Approximate values from a learned model for possibly hypothetical materials (not simulated directly):

We ran ML-r2SCAN+U on Sn3PS6 (R3) and found that its hole mass (along c) is 1.93 m_e.

We ran ML-r2SCAN+rVV10 on Mn2Sr(OH)6 (P222) and found that its density is 3.53 g/cm³.

When SrPdSn$_6$ (Amm2) is calculated with ML-r2SCAN, the daylight through a 10 nm film is 17.2 %.

When LaYSb$_2$Se$_6$ (Pmn2$_1$) is calculated with ML-r2SCAN, the hole density of states mass is 0.79 m_e.

We ran ML-r2SCAN on ordered Ba$_{0.5}$Ca$_{0.5}$Pd$_2$Ag (P$\bar{6}$m2) and found that its elastic constant (C33) is 97 GPa.

We ran ML-r2SCAN on Al2CO (R-3m) (at 300 K) and found that its lattice thermal conductivity is 16.5 W/(m K).

We ran ML-HSE06 on ordered ZnSe$_{0.5}$S$_{0.5}$ (P$\bar{4}$2c) and found that its predicted least direct gap with spin-orbit coupling is 2.62 eV.

When Ce$_3$Ag$_9$BiAs$_2$Au$_3$Se$_2$ (P4/nmm) is calculated with ML-r2SCAN+rVV10, the states at Fermi level with spin-orbit coupling is 0.235 per eV per atom.

When ordered YCa$_{0.5}$Ba$_{1.5}$Pd$_2$ (P$\bar{4}$m2) is calculated with ML-r2SCAN, the plasmonic quality −ε1/ε2 at 633 nm is 0.31.

We ran ML-r2SCAN on Ti$_2$Pd$_2$AgSb (I$\bar{4}$2d) and found that its predicted least direct gap with spin-orbit coupling is 0.46 eV.

We ran ML-r2SCAN+rVV10 on Ac$_3$GeN (Pnma) and found that its interband ε2 (1.5 eV) is 13.8.

We ran ML-r2SCAN+rVV10 on Hf$_9$H$_6$CoN$_8$O$_2$ (C2) and found that its predicted least direct gap slope with log volume is 1.35 eV.

We ran ML-r2SCAN+rVV10 on WSi$_2$(110) covered by NbP(103) and found that its contact potential is 0.76 eV.

We ran ML-r2SCAN+U on Na5MnO4 (Pmn21) and found that its electron density of states mass is 9.8 m_e.

We ran ML-r2SCAN on MgNbPdZn (Pmmm) and found that its formation energy with spin-orbit coupling is -0.25 eV/atom.

We ran ML-r2SCAN on Zr6Mn2Pt (Fmm2) and found that its absorption of a small sphere in water (700 to 1350 nm) is 3.96 μm²/μm³.